## crystalline Au₃WC₄/amorphous HfO₂ stack
ML-r²SCAN results
remark: a learned potential made the glass; this method failed a lab check
effective workfunction Φ_eff: 4.54 eV

## VZr/amorphous ZrO₂ stack
ML-r²SCAN results
remark: a learned potential made the glass; this method failed a lab check
effective workfunction Φ_eff: 3.73 eV

## crystalline Hf3TiC4 on amorphous HfSiO4
ML-r²SCAN results
remark: a learned potential made the glass; this method failed a lab check
effective workfunction Φ_eff: 4.87 eV

## Ru₃La/amorphous Al₂O₃ stack
ML-r²SCAN results
remark: a learned potential made the glass; this method failed a lab check
effective workfunction Φ_eff: 3.49 eV

## V₃Ni/amorphous Al₂O₃ stack
ML-r²SCAN results
remark: a learned potential made the glass; this method failed a lab check
effective workfunction Φ_eff: 4.03 eV

## Mo3Y on amorphous HfSiO4
ML-r²SCAN results
remark: a learned potential made the glass; this method failed a lab check
effective workfunction Φ_eff: 3.74 eV

## LuMo/amorphous HfO₂ stack, with 7 interfacial O atoms per nm²
ML-r²SCAN results
remark: a learned potential made the glass; this method failed a lab check
effective workfunction Φ_eff: 3.39 eV

## AlTa/amorphous ZrO₂ stack, with 7 interfacial O atoms per nm²
ML-r²SCAN results
remark: a learned potential made the glass; this method failed a lab check
effective workfunction Φ_eff: 3.74 eV

## IrAg/amorphous HfO₂ stack
ML-r²SCAN results
remark: a learned potential made the glass; this method failed a lab check
effective workfunction Φ_eff: 4.13 eV

## Sn₃V/amorphous HfSiO₄ stack
ML-r²SCAN results
remark: a learned potential made the glass; this method failed a lab check
effective workfunction Φ_eff: 4.40 eV

## crystalline MoCdN₂/amorphous HfSiO₄ stack, with 2 interfacial O atoms per nm²
ML-r²SCAN results
remark: a learned potential made the glass; this method failed a lab check
effective workfunction Φ_eff: 4.68 eV

## crystalline Hf₃Nb/amorphous Al₂O₃ stack
ML-r²SCAN results
remark: a learned potential made the glass; this method failed a lab check
effective workfunction Φ_eff: 3.65 eV

## BaIn on amorphous Al2O3
ML-r²SCAN results
remark: a learned potential made the glass; this method failed a lab check
effective workfunction Φ_eff: 3.26 eV

## NbY/amorphous SiO₂ stack
ML-r²SCAN results
remark: a learned potential made the glass; this method failed a lab check
effective workfunction Φ_eff: 3.18 eV

## LaMg on amorphous ZrO2 with 4.5 O/nm² between them
ML-r²SCAN results
remark: a learned potential made the glass; this method failed a lab check
effective workfunction Φ_eff: 3.48 eV

## crystalline Hf₃MoN₄/amorphous ZrO₂ stack
ML-r²SCAN results
remark: a learned potential made the glass; this method failed a lab check
effective workfunction Φ_eff: 3.52 eV

## crystalline HfC on amorphous Al2O3
ML-r²SCAN results
remark: a learned potential made the glass; this method failed a lab check
effective workfunction Φ_eff: 4.40 eV

## Ir₃Ru/amorphous HfO₂ stack
ML-r²SCAN results
remark: a learned potential made the glass; this method failed a lab check
effective workfunction Φ_eff: 4.66 eV

## AgIn/amorphous ZrO₂ stack
ML-r²SCAN results
remark: a learned potential made the glass; this method failed a lab check
effective workfunction Φ_eff: 3.98 eV

## VMo/amorphous ZrO₂ stack
ML-r²SCAN results
remark: a learned potential made the glass; this method failed a lab check
effective workfunction Φ_eff: 3.96 eV

## crystalline NbTaC₂/amorphous ZrO₂ stack, with 2 interfacial O atoms per nm²
ML-r²SCAN results
remark: a learned potential made the glass; this method failed a lab check
effective workfunction Φ_eff: 4.58 eV

## Ga3Ni on amorphous SiO2
ML-r²SCAN results
remark: a learned potential made the glass; this method failed a lab check
effective workfunction Φ_eff: 4.22 eV

## largely disordered AgRe/amorphous HfO₂ stack
ML-r²SCAN results
remark: a learned potential made the glass; this method failed a lab check
effective workfunction Φ_eff: 4.05 eV

## Ta₃Ni/amorphous ZrO₂ stack
ML-r²SCAN results
remark: a learned potential made the glass; this method failed a lab check
effective workfunction Φ_eff: 3.96 eV

## W₃La/amorphous HfSiO₄ stack, with 4.5 interfacial O atoms per nm²
ML-r²SCAN results
remark: a learned potential made the glass; this method failed a lab check
effective workfunction Φ_eff: 3.75 eV

## Zr₃Mg/amorphous Al₂O₃ stack
ML-r²SCAN results
remark: a learned potential made the glass; this method failed a lab check
effective workfunction Φ_eff: 3.49 eV

## HfNi/amorphous ZrO₂ stack, with 2 interfacial O atoms per nm²
ML-r²SCAN results
remark: a learned potential made the glass; this method failed a lab check
effective workfunction Φ_eff: 3.65 eV

## crystalline Be on amorphous HfSiO4
ML-r²SCAN results
remark: a learned potential made the glass; this method failed a lab check
effective workfunction Φ_eff: 4.34 eV

## MoRu on amorphous HfSiO4
ML-r²SCAN results
remark: a learned potential made the glass; this method failed a lab check
effective workfunction Φ_eff: 4.30 eV

## AgSc on amorphous Al2O3
ML-r²SCAN results
remark: a learned potential made the glass; this method failed a lab check
effective workfunction Φ_eff: 3.47 eV

## crystalline Zr₃Ta/amorphous ZrO₂ stack
ML-r²SCAN results
remark: a learned potential made the glass; this method failed a lab check
effective workfunction Φ_eff: 3.61 eV

## crystalline HfTaN₂/amorphous HfO₂ stack, with 2 interfacial O atoms per nm²
ML-r²SCAN results
remark: a learned potential made the glass; this method failed a lab check
effective workfunction Φ_eff: 4.53 eV